compound & functional & unrelaxed work of separation [J/m²] \\
\hline
monolayer PtS2 on Ta(110) & ML-r2SCAN+rVV10 & 5.37 \\